ZrN/InP(100) stack by ML-r²SCAN → interface energy 1.28 J/m²
YHfPt (Pnma), (100) surface by ML-GGA-PBEsol → work function 2.84 eV
Ba$_2$GeRh$_3$ (R-3m), (0001)-oriented surface by ML-r²SCAN → work function 2.06 eV
AuIn$_2$Nb$_{10}$Ta$_2$ (P3m1), (01-13)-oriented surface by ML-r²SCAN → surface energy 2.18 J/m²
amorphous Pd43B36Al17Sc4 oxide by ML-r²SCAN+rVV10 (remark: a learned potential made the glass) → density 4.24 g/cm³
AlMn$_6$Ta$_5$ (Immm), (001)-oriented surface by ML-RPBE → adsorption energy of C by RPBE 0.93 eV
InAs/In$_x$Ga$_{1-x}$Sb (x = 0.1875) heterojunction (substrate: InAs(110)) by ML-HSE06 with spin–orbit coupling (remark: this method failed a lab check) → electron barrier from the first layer into the second 0.88 eV
amorphous Sb10Ge9Te59Se22 by ML-r²SCAN+rVV10 (remark: a learned potential made the glass) → Young's modulus 18.7 GPa